Estimated by a model fitted to DFT

compound, theory, remark, result
Pm-3m Ti3AlC(110) on Im-3m Ta(111), ML-predicted r²SCAN+rVV10, -, work of separation (WoS) 5.08 J/m^2
Rb2P3(111) on top of hexagonal CdS(10-10), ML-predicted r²SCAN+rVV10, -, work of separation (WoS) 0.58 J/m^2
Bi2TeO6(010) on top of BaMg2As2(0001), ML-predicted r²SCAN+rVV10, -, work of separation (WoS) 1.65 J/m^2
Na(110) coating on WB(112), ML-predicted r²SCAN+rVV10, "this method has passed no lab check, and failed one on pairs that react", interfacial cleavage energy 1.48 J/m^2